# Neural-network predictions for possibly hypothetical materials

KBa4Li6Ce2VS14 in C2; ML-r2SCAN+rVV10 (remark: without LO-TO splitting); highest phonon wavenumber at q = 0 (without LO–TO splitting): 448 cm⁻¹
Pu3Tc2S4O18 in P21/c; ML-r2SCAN meta-GGA (remark: without LO-TO splitting); highest phonon wavenumber at q = 0 (without LO–TO splitting): 1149 cm⁻¹
SrGa2Te4 in Cccm; ML-r2SCAN+rVV10 (remark: without LO-TO splitting); highest phonon wavenumber at q = 0 (without LO–TO splitting): 237 cm⁻¹
Ba8Na2Mg2Fe2OsTa2W3O30 in Immm; ML-r2SCAN+U (remark: without LO-TO splitting); highest phonon wavenumber at q = 0 (without LO–TO splitting): 855 cm⁻¹
BaCu2Pb3I2O4 in P-1; ML-HSE06 hybrid DFT (remark: without LO-TO splitting); highest phonon wavenumber at q = 0 (without LO–TO splitting): 576 cm⁻¹
BiMg2ZrO6 in R3; ML-r2SCAN meta-GGA (remark: without LO-TO splitting); highest phonon wavenumber at q = 0 (without LO–TO splitting): 651 cm⁻¹
ScVN2 in I41/amd; ML-r2SCAN meta-GGA (remark: without LO-TO splitting); highest phonon wavenumber at q = 0 (without LO–TO splitting): 598 cm⁻¹
NaLi3Zn4As4 in P-3m1; ML-r2SCANh (remark: without LO-TO splitting); highest phonon wavenumber at q = 0 (without LO–TO splitting): 343 cm⁻¹
La2FeGaO6 in P21/c; ML-r2SCAN+U (remark: without LO-TO splitting); highest phonon wavenumber at q = 0 (without LO–TO splitting): 679 cm⁻¹
Sn3W(VO4)6 in R3; ML-r2SCAN meta-GGA (remark: without LO-TO splitting); highest phonon wavenumber at q = 0 (without LO–TO splitting): 1061 cm⁻¹
Sr5AlP6 in C2/c; ML-r2SCAN+rVV10 (remark: without LO-TO splitting); highest phonon wavenumber at q = 0 (without LO–TO splitting): 510 cm⁻¹
MgSnWO6 in P-31c; ML-r2SCAN meta-GGA (remark: without LO-TO splitting); highest phonon wavenumber at q = 0 (without LO–TO splitting): 806 cm⁻¹
Sr3Zn4SnO9 in R3c; ML-r2SCANh (remark: without LO-TO splitting); highest phonon wavenumber at q = 0 (without LO–TO splitting): 689 cm⁻¹
La6Y13Bi13O48 in P1; ML-r2SCAN meta-GGA (remark: without LO-TO splitting); highest phonon wavenumber at q = 0 (without LO–TO splitting): 647 cm⁻¹
Sb2OSeS in C2/m; ML-r2SCAN+rVV10 (remark: without LO-TO splitting); highest phonon wavenumber at q = 0 (without LO–TO splitting): 613 cm⁻¹
ErY2CuO6 in P-1; ML-r2SCAN meta-GGA (remark: without LO-TO splitting); highest phonon wavenumber at q = 0 (without LO–TO splitting): 652 cm⁻¹
CaHf7Ge7Au14N29 in C2/m; ML-r2SCAN meta-GGA (remark: without LO-TO splitting); highest phonon wavenumber at q = 0 (without LO–TO splitting): 848 cm⁻¹
CrFeB8 in Pmn21; ML-r2SCAN meta-GGA (remark: without LO-TO splitting); highest phonon wavenumber at q = 0 (without LO–TO splitting): 1002 cm⁻¹
Mg3GaB6PO12 in R3m; ML-r2SCAN meta-GGA (remark: without LO-TO splitting); highest phonon wavenumber at q = 0 (without LO–TO splitting): 1168 cm⁻¹
ZnAu2F8 in Pm; ML-r2SCAN meta-GGA (remark: without LO-TO splitting); highest phonon wavenumber at q = 0 (without LO–TO splitting): 636 cm⁻¹
Al2TeS2 in I41md; ML-r2SCAN+rVV10 (remark: without LO-TO splitting); highest phonon wavenumber at q = 0 (without LO–TO splitting): 497 cm⁻¹
Be7BAtN7 in Pm; ML-r2SCAN meta-GGA (remark: without LO-TO splitting); highest phonon wavenumber at q = 0 (without LO–TO splitting): 1159 cm⁻¹
LaSbS3 in Pnma; ML-r2SCAN+rVV10 (remark: without LO-TO splitting); highest phonon wavenumber at q = 0 (without LO–TO splitting): 328 cm⁻¹
Sm2GdGeO6 in Pm; ML-HSE06 hybrid DFT (remark: without LO-TO splitting); highest phonon wavenumber at q = 0 (without LO–TO splitting): 714 cm⁻¹